Calculated results with some random noise added

[approximate HSE06 hybrid DFT] gallium mononitride, Ca_{Ga}–C_{Ga}: association energy (energy cost of separating the pair) for Fermi level at the conduction band minimum = 1.7 eV
[approximate HSE06 hybrid DFT] alpha-aluminum(III) oxide (space group R-3c), V_{O}–Ge_{Al} (remark: Ge_Al–v_O can rearrange into a lower defect): transition level (3+/+) above Ev = 2.41 eV
[approximate HSE06 hybrid DFT] diamond cubic Si (space group Fd-3m), C on Si's site next to S on Si's site: association energy (energy cost of separating the pair) for (C_{Si}-S_{Si})⁰ formed from C_{Si}⁰ + S_{Si}⁰ = 1.1 eV
[approximate HSE06 hybrid DFT] α-quartz germanium(IV) oxide, Mg_{Ge} defect (remark: the host may rearrange around Mg_Ge(+1); the host may rearrange around Mg_Ge(+2)): double donor level (2+/+) below Ec = 4.76 eV
[approximate HSE06 hybrid DFT] 4H-carborundum, Ti_{Si}–Ga_{Si}: association energy (energy cost of separating the pair) for neutral defects = -0.3 eV
[approximate HSE06 hybrid DFT] monoclinic hafnium(IV) oxide (space group P2_1/c), Sc_{Hf}–Nb_{Hf}: association energy (energy cost of separating the pair) for (Nb_{Hf}-Sc_{Hf})²⁻ formed from Nb_{Hf}⁻ + Sc_{Hf}⁻ = -0.07 eV
[approximate HSE06 hybrid DFT] cassiterite (tin(IV) oxide), Si_{Sn} defect: donor level (+/0) above Ev = 0.75 eV
[approximate HSE06 hybrid DFT] hafnon (hafnium(IV) silicate), Ti_{Hf}–P_{Si}: triple acceptor level (2-/3-) above Ev = 6.66 eV
[approximate HSE06 hybrid DFT] aluminium nitride, Ti_{Al}–O_{N}: donor level (+/0) above Ev = 4.3 eV
[approximate HSE06 hybrid DFT] zinc-blende ZnS (space group F-43m), Al_{Zn}–Ag_{Zn}: association energy (energy cost of separating the pair) for neutral defects = 2.7 eV
[approximate HSE06 hybrid DFT] InGaZnO4 (space group P2/m), Si on Ga's site next to Sn on In's site, an ordered alloy: association energy (energy cost of separating the pair) for neutral defects = -0.81 eV
[approximate HSE06 hybrid DFT] germanium, Al_{Ge}–Al_{Ge} (remark: Al_Ge–Al_Ge(0) may not be converged): association energy (energy cost of separating the pair) for (Al_{Ge}-Al_{Ge})⁰ formed from Al_{Ge}⁻ + Al_{Ge}⁻ + 2 h⁺ = -0.57 eV